Estimates for ideal, clean interfaces

estimated r2SCAN+rVV10 gives the DyH2(111) [Fm-3m]/RuB2(100) [Pmmn] interface a work of separation of 2.64 J/m².

estimated r2SCAN+rVV10 gives the Mg(0001) [P63/mmc]/CuS(0001) [P63/mmc] interface a work of separation of 1.68 J/m².

estimated r2SCAN+rVV10 predicts that the AlGaN2(110) [Pmc21] [wurtzite (10-10)]/Ag2GeS3(100) [Cmc21] interface has a work of separation of 0.72 J/m².

estimated r2SCAN+rVV10 predicts that the SrSn(010) [Cmcm]/BeSiN2(010) [Pna21] interface (remark: this method failed a lab check: work of separation) has a work of separation of 1.41 J/m².

estimated r2SCAN+rVV10 predicts that Pm-3m MgAu(110) on P42/mnm TiO2(101) (remark: this method failed a lab check: work of separation) has a work of separation of 1.59 J/m².

estimated r2SCAN+rVV10 predicts that the Cu3Sn(001) [Pmmn]/BiInO3(100) [Pna21] interface (remark: this method failed a lab check: work of separation) has a work of separation of 1.06 J/m².

estimated r2SCAN+rVV10 gives the YMg(110) [Pm-3m]/Ti3AlN(100) [Pm-3m] interface a work of separation of 2.18 J/m².

estimated r2SCAN+rVV10 predicts that the YCo5(10-10) [P6/mmm]/BaMg2Bi2(10-11) [P-3m1] interface (remark: this method failed a lab check: work of separation) has a work of separation of 1.67 J/m².